Formula & Method & Estimated first layer's gap [eV] \\
\hline
In0.8125Al0.1875As0.5P0.5/Ge on GaAs(001) & ML-HSE06+SOC & 1.3 \\
Hg0.4375Cd0.5625S/Al0.9375Ga0.0625As0.9375P0.0625 on InP(110) & ML-HSE06+SOC & 1.3 \\
junction between In0.3125Al0.6875Sb and In0.4375Al0.5625As, strained to In0.375Ga0.625As (001) & ML-HSE06+SOC & 0.7 \\
In0.1875Al0.8125P/In0.3125Al0.6875As0.8125Sb0.1875 on GaAs0.34P0.66(110) & ML-HSE06+SOC & 2.1 \\
In0.8125Ga0.1875As0.375P0.625/Al0.9375Ga0.0625P on GaAs(001) & ML-HSE06+SOC & 1.1 \\
junction between In0.6875Ga0.3125As0.4375P0.5625 and In0.625Ga0.375P, strained to GaAs (001) & ML-HSE06+SOC & 1.1 \\
junction between ZnSe0.75Te0.25 and Al0.8125Ga0.1875Sb, strained to In0.375Al0.625As (001) & ML-HSE06+SOC & 1.9 \\
In0.5Ga0.5Sb/InP on AlAs0.8125Sb0.1875(001) & ML-HSE06+SOC & 0.25 \\